Estimates for ideal, clean interfaces

formula  method  remark  interfacial work of separation [J m-2]
P4/nmm LaOBr(001) on R-3m Ba2PCl(10-14)  surrogate r2SCAN+rVV10  -  0.3
monoclinic Ni₃Sn₄(001)/pyrite-type CuS₂(100)  surrogate r2SCAN+rVV10  -  1.2
Fm-3m LaS(100) on Fd-3m Fe3O4(100)  surrogate r2SCAN+rVV10  -  1.9
tetragonal ZrO₂(001)/cubic Ge(111)  surrogate r2SCAN+rVV10  -  0.8
monoclinic CoGe(001)/PbFCl-type LaSF(001)  surrogate r2SCAN+rVV10  this method failed a lab check: work of separation  1.6
rhombohedral Bi₄Se₃(0001)/cubic LiCl(100)  surrogate r2SCAN+rVV10  this method failed a lab check: work of separation  0.2
orthorhombic YF₃(010)/orthorhombic CaBr₂(010)  surrogate r2SCAN+rVV10  -  0.6
C2/m TaAs2(20-1) on P63/mmc Tm(10-10)  surrogate r2SCAN+rVV10  -  3.3